Estimates, from a fitted model

ML-estimated ion-clamped dielectric constant
As2 O8 Sn1 Sr1 (C2/m) 3.06
Nd1 P12 Sn4 13.7
Ba3 In1 P3 8.6
Ga1 O4 Sr1 Y1 3.65
Co2 Fe1 S4 15.0
Os3 Se8 Ti1 16.7
As14 Ce1 Fe6 Te2 23.4
Ag1 H1 7.6
Bi0.58Y0.42VO4 5.0
Li1 Nb1 O5 Sn1 4.23
Mg0.1Nb1.9Pb1.83O6.39 5.8
Ge6 S12 Sb8 Se3 Te3 13.8
I3 K2 O9 Rb1 3.18
Cd1 Co1 Nd3 S7 6.3
NdAlTe3 9.1
Cl9 Er1 K3 Yb1 2.54
Dy7O12 (R-3) 3.64
Cl3 Lu1 O12 (P63/m) 2.60
Br1 O1 3.78
Ba3Al1.9B0.1P4 7.5
Fe0.12Ni1.88P2S6 7.4
NaO0.04F0.96 (Fm-3m) 1.69
Tm2BeS4 (Pnma) 5.5
NiTa1.3Nb0.7O6 5.1
Au1 N1 S3 6.6
Al4 O15 Y6 3.29